Surrogate-model predictions

monoclinic HfO2 [P21/c], Mo on Hf's site next to interstitial C
functional: surrogate HSE06
binding energy (positive if they attract) (Mo_Hf(0) + C_i(0) → Mo_Hf–C_i(0)): 1.09 eV

zinc-blende InP, B$_{\mathrm{In}}$-Mg$_{\mathrm{In}}$
functional: surrogate HSE06
binding energy (positive if they attract) (Fermi level at the conduction band's bottom): 0.02 eV

Si-I, Cr$_{\mathrm{i}}$-N$_{\mathrm{i}}$
functional: surrogate HSE06
binding energy (positive if they attract) (Cr_i(+1) + N_i(-1) → Cr_i–N_i(0)): 1.89 eV

4H-SiC [P63mc], interstitial H next to interstitial Na
functional: ML-estimated HSE06
binding energy (positive if they attract) (H_i(-1) + Na_i(+1) → H_i–Na_i(0)): 0.9 eV

wurtzite ZnO, vacancy-mediated Sn diffusion on the Zn sublattice, 2- charge state
functional: ML-estimated r2SCAN
migration barrier: 1.29 eV

tetragonal ZrO$_2$, interstitial Ni diffusion, neutral charge state
functional: surrogate r2SCAN
migration barrier: 1.31 eV

rutile SnO$_2$, Be$_{\mathrm{Sn}}$-Be$_{\mathrm{i}}$
functional: surrogate HSE06
binding energy (positive if they attract) (Be_Sn(-1) + Be_i(+2) → Be_Sn–Be_i(+1)): 2.1 eV

cubic Y$_2$O$_3$, N$_{\mathrm{O}}$-Cl$_{\mathrm{i}}$
functional: ML-predicted HSE06
binding energy (positive if they attract) (N_O(+3) + Cl_i(+1) → N_O–Cl_i(+4)): 0.85 eV

wurtzite GaN [P63mc], Cd on Ga's site next to Te on N's site
functional: ML-estimated HSE06
binding energy (positive if they attract) (Fermi level at the valence band's top): 1.34 eV

periclase (MgO), Ga$_{\mathrm{Mg}}$-Sn$_{\mathrm{Mg}}$
functional: estimated HSE06
binding energy (positive if they attract) (Fermi level at the conduction band's bottom): 0.3 eV

α-quartz SiO$_2$, Ge$_{\mathrm{Si}}$-Be$_{\mathrm{i}}$
functional: estimated HSE06
binding energy (positive if they attract) (Ge_Si(0) + Be_i(0) → Ge_Si–Be_i(0)): 1.34 eV

α-Al$_2$O$_3$, N$_{\mathrm{O}}$-Si$_{\mathrm{O}}$
functional: surrogate HSE06
binding energy (positive if they attract) (N_O(-1) + Si_O(-2) → N_O–Si_O(-3)): -0.27 eV